Estimates, from a fitted model

For each compound: ML-estimated elastic constant C11 [gigapascals]; ML-estimated melting point T_m [K]; ML-estimated heat conductivity [W/m·K]
Ag₂ClI₂Li: 27.0 627 0.167
Ti₀.₉Si₀.₁: 202 1820 8.9
ScCd0.2H0.8: 143 1380 21.7
Fe₀.₄₉Ni₀.₅₁: 262 1704 145
HgTe0.8S0.2: 65 923 0.63
Ca₀.₆₉Y₀.₀₃F₂.₃₁: 80 861 2.26
Cs₂AgLaCl₆: 44.8 935 0.418
CaAgF₃: 122 1127 1.54